# Approximate values from a learned model for real and hypothetical materials (not calculations)

With ML-DFT (r2SCAN), we obtain for CuPt2Al3 (space group P4/mmm) a mean interband ε2 from 800 to 2500 nm of 28.7.
Calculations on SrPtCu (space group Pnma) with ML-DFT (r2SCAN) yield an interband ε2 (5 eV) of 4.76.
With ML-r2SCAN+rVV10 and r2SCAN, we obtain for Ba4Sb2Se (space group I-42d) a hole polaron binding of 24.2 meV.
With ML-DFT (r2SCAN), we obtain for YNi4WAu3 (space group P42/mcm) a Young's modulus of 130 GPa.
Calculations on Ba2Pt4VSb3 (space group P-4m2) with ML-DFT (r2SCAN) yield a least unscreened plasma energy over polarisations of 1.56 eV.
Calculations on NaLiMnS2 (space group P3m1) with ML-r2SCAN+rVV10 shifted to the HSE06 gap yield a refractive index at long wavelengths of 2.07.
Calculations on EuMg2SiSbF7 (space group P-6m2) with ML-DFT (r2SCAN) yield a predicted gap slope with log volume of 0.24 eV.
Calculations on Pd2Zn3 (space group I4/mmm) with ML-DFT (r2SCAN) yield a states at Fermi level with spin-orbit coupling of 0.267 per eV per atom.